Values estimated by a neural network for known or invented materials:

We ran ML-r²SCAN on the (10-1) surface of triclinic PbRuF7 (P-1, No. 2) (from the bulk band edges) and found that its ionization energy is 8.31 eV. When amorphous (SiO2)0.39(SrO)0.34(MgO)0.27 is calculated with ML-r²SCAN (remark: a learned potential made the glass), the formation energy is -3.10 eV/atom. When Ta4Nb2C5 (C2/m) is calculated with ML-r²SCAN, the phonon-limited resistivity at 300 K is 32.4 μΩ cm. We ran ML-r2SCAN+rVV10 on tetragonal Pt2Si (101) on a hexagonal ZnO (11-20) substrate (remark: this method failed a lab check) and found that its work of separation is 1.29 J/m².